A fitted model's guesses for materials that may not exist (not calculations):

Calculations on zirconium manganese phosphide (ZrMn<sub>3</sub>P<sub>2</sub>) (C2/m) with ML-r2SCAN meta-GGA yield a plasma frequency of 1.8 eV. With an ML model of a dielectric-dependent hybrid+SOC, we obtain for La0.5Bi0.5YO3/BaTiO3 on LaScO3(001) (remark: this method failed a lab check) a VBM of La<sub>0.5</sub>Bi<sub>0.5</sub>YO<sub>3</sub> relative to BaTiO<sub>3</sub> of 0.7 eV. Calculations on the zinc oxide (10-10)/IrGa interface with ML-r2SCAN meta-GGA yield a specific interface energy γ<sub>i</sub> of 0.9 J/m2. Calculations on a (011) slab of niobium vanadium oxide (NbVO<sub>5</sub>) (Pc) with ML-r2SCAN meta-GGA yield an E<sub>surf</sub> of 0.7 J/m2.